1. Sr4Sb2O [I4/mmm], interstitial Sb, in the growth that favours it most: ML-r2SCAN+rVV10 with HSE06 band edges (remark: further charges may be stable) defect formation enthalpy with the Fermi energy at midgap 2.1 eV
2. Zn2CaSrAs3 [C2/m], interstitial S atom (S(i)): an ML model of the study of a defect (r2SCAN, against HSE06's band edges) (remark: further charges may be stable) defect formation enthalpy at mid-gap E_F under the growth conditions most favourable to the defect 2.7 eV